Estimates for ideal, clean interfaces

{"compound": "Pm-3n Cr3Si(100) on Fm-3m PbSe(100)", "method": "ML-estimated r2SCAN+rVV10", "remark": "this method failed a lab check: work of separation", "work of interfacial separation [J/m^2]": 2.29}
{"compound": "Pm-3m LaPd3(100) on P-3m1 PdTe2(0001)", "method": "ML-estimated r2SCAN+rVV10", "work of interfacial separation [J/m^2]": 1.95}
{"compound": "hexagonal Co (0001) covered by ScSi (111)", "method": "ML-estimated r2SCAN+rVV10", "work of interfacial separation [J/m^2]": 3.39}
{"compound": "CaAg (111) covered by Nd (0001)", "method": "ML-estimated r2SCAN+rVV10", "work of interfacial separation [J/m^2]": 1.44}
{"compound": "F-43m AlAs(110) on Pnma GdScO3(001)", "method": "ML-estimated r2SCAN+rVV10", "work of interfacial separation [J/m^2]": 2.04}
{"compound": "Ca3PN (100) covered by PtTe (0001)", "method": "ML-estimated r2SCAN+rVV10", "remark": "this method failed a lab check: work of separation", "work of interfacial separation [J/m^2]": 0.95}
{"compound": "Pbam Y4C5(010) on P-4m2 HgCdTe2(100) [zincblende (110)]", "method": "ML-estimated r2SCAN+rVV10", "remark": "this method failed a lab check: work of separation", "work of interfacial separation [J/m^2]": 1.72}
{"compound": "CuAu (001) covered by Pt (111)", "method": "ML-estimated r2SCAN+rVV10", "work of interfacial separation [J/m^2]": 4.35}
{"compound": "t-HfO2 (101) covered by RbNdO2 (0001)", "method": "ML-estimated r2SCAN+rVV10", "work of interfacial separation [J/m^2]": 0.51}
{"compound": "Li3P (0001) covered by CuCl (111)A", "method": "ML-estimated r2SCAN+rVV10", "work of interfacial separation [J/m^2]": 0.92}
{"compound": "ZrMo2 (100) covered by LaRu2 (100)", "method": "ML-estimated r2SCAN+rVV10", "work of interfacial separation [J/m^2]": 5.28}
{"compound": "Fd-3m Fe3O4(110) on P-4m2 InGaAs2(112) [zincblende (110)]", "method": "ML-estimated r2SCAN+rVV10", "remark": "this method failed a lab check: work of separation", "work of interfacial separation [J/m^2]": 1.07}
{"compound": "TaSb2 (20-1) covered by LaS (100)", "method": "ML-estimated r2SCAN+rVV10", "work of interfacial separation [J/m^2]": 1.54}
{"compound": "Fe (110) covered by MgAg (111)", "method": "ML-estimated r2SCAN+rVV10", "work of interfacial separation [J/m^2]": 2.62}
{"compound": "Cu2GeTe3 (101) covered by Nb2AlC (0001)", "method": "ML-estimated r2SCAN+rVV10", "work of interfacial separation [J/m^2]": 3.06}
{"compound": "Co2FeAl (100) covered by ScSe (100)", "method": "ML-estimated r2SCAN+rVV10", "work of interfacial separation [J/m^2]": 2.76}
{"compound": "RbLuSe2 (0001) covered by K2PtCl4 (001)", "method": "ML-estimated r2SCAN+rVV10", "work of interfacial separation [J/m^2]": 0.73}
{"compound": "Cs (110) covered by Pd3B (001)", "method": "ML-estimated r2SCAN+rVV10", "work of interfacial separation [J/m^2]": 1.24}
{"compound": "Ag (100) covered by Pd3Sn (111)", "method": "ML-estimated r2SCAN+rVV10", "work of interfacial separation [J/m^2]": 2.37}
{"compound": "Si (100) covered by HoTe (100)", "method": "ML-estimated r2SCAN+rVV10", "remark": "this method failed a lab check: work of separation", "work of interfacial separation [J/m^2]": 1.45}
{"compound": "Fm-3m Pd(111) on R-3m PdCoO2(01-12)", "method": "ML-estimated r2SCAN+rVV10", "work of interfacial separation [J/m^2]": 2.27}
{"compound": "NdMg2 (111) covered by NiB (110)", "method": "ML-estimated r2SCAN+rVV10", "work of interfacial separation [J/m^2]": 3.39}
{"compound": "Zr(0001) on SrHfO3(001) (orthorhombic perovskite structure)", "method": "ML-estimated r2SCAN+rVV10", "remark": "this method failed a lab check: a work of adhesion's change between two substrates", "work of separation (WoS) [J/m^2]": 2.15}
{"compound": "Fm-3m HfC(100) on Cmcm ZrSi(010)", "method": "ML-estimated r2SCAN+rVV10", "work of interfacial separation [J/m^2]": 2.02}